Surrogate-model predictions

Within ML-r2SCAN+rVV10, a film of Pt(001) on SnO2-terminated BaSnO3(001) (cubic perovskite structure) (remark: this method failed a lab check: a work of adhesion's change between two substrates) is found to have a work of separation of 1.96 J/m².

Within ML-r2SCAN+rVV10, Mo2C(101)/TiH2(101) is found to have a work of separation of 3.1 J/m².

PrCd(100)/Y2C3(100) was studied in ML-r2SCAN+rVV10, where its work of separation equals 2.11 J/m².

R-3m Sr2NBr(0001) on Cmcm InVO4(010) was studied in ML-r2SCAN+rVV10, where its work of separation equals 1.04 J/m².

Within ML-r2SCAN+rVV10, Sb2Te(0001)/NaRhO2(10-14) (remark: this method failed a lab check: work of separation) is found to have a work of separation of 0.7 J/m².

Within ML-r2SCAN+rVV10, a film of NiAl(110) on Na2O(110) (antifluorite structure) (remark: this method failed a lab check: a work of adhesion's change between two substrates) is found to have a work of separation of 1.36 J/m².

Within ML-r2SCAN+rVV10, ZrAl3(001)/Cu2S(101) (remark: this method failed a lab check: work of separation) is found to have a work of separation of 1.79 J/m².

Sr3SnO(100)/Os(10-10) was studied in ML-r2SCAN+rVV10, where its work of separation equals 2.35 J/m².

P6/mmm ThNi2(0001) on P6/mmm YSi2(10-10) was studied in ML-r2SCAN+rVV10, where its work of separation equals 4.29 J/m².

WC(11-20)/YScO3(100) was studied in ML-r2SCAN+rVV10 (remark: this method failed a lab check: work of separation), where its work of separation equals 1.79 J/m².

Within ML-r2SCAN+rVV10, MgCu2(110)/LaInO3(001) (remark: this method failed a lab check: work of separation) is found to have a work of separation of 1.72 J/m².

Within ML-r2SCAN+rVV10, YZn(111)/Ba2ZrO4(001) (remark: this method failed a lab check: work of separation) is found to have a work of separation of 1.55 J/m².

P63/mmc Ti2GaN(10-10) on Cmcm Zr3AlN(010) was studied in ML-r2SCAN+rVV10, where its work of separation equals 2.12 J/m².

Within ML-r2SCAN+rVV10, BeO(11-20)/BP(110) is found to have a work of separation of 0.3 J/m².

Within ML-r2SCAN+rVV10, IrSi(101)/Ni3Si(111) is found to have a work of separation of 4.02 J/m².

β-Co(111)/Ni3B(001) was studied in ML-r2SCAN+rVV10, where its work of separation equals 4.54 J/m².